Estimates, from a fitted model

Typical ML-estimated Young's modulus of Ba9Pt4N4: 56 gigapascals
Datasheet — Ti0.98In0.02
ML-estimated Young's modulus ........ 110 GPa
Thanks — so Ta0.1Ti2.9AlC2 (P6_3/mmc) has an ML-estimated Young's modulus of 300 GPa, right?
Typical ML-estimated modulus of elasticity of La5Mn2: 39 GPa